Machine-learning estimates, not calculations

At the surrogate HSE level, Ca_i diffusion in 3C-SiC [#216] (q=+2) shows a migration barrier of 2.3 eV.

At the ML-estimated HSE level, In on Zr's site next to Sc on Zr's site in monoclinic ZrO2 [P21/c] shows an association energy (In_Zr (q = -1) + Sc_Zr (q = -1) -> (In_Zr-Sc_Zr) (q = -2), > 0 is attractive) of -0.14 eV.